Calculated results with some random noise added

Q: What does approximate HSE give for La on Hf's site next to Si on Hf's site in monoclinic HfO2 [P21/c] (remark: some electrons of La_Hf–Si_Hf(-3) may be the host's own)?
A: The trap level Et − Ev (3-/-) is 5.12 eV.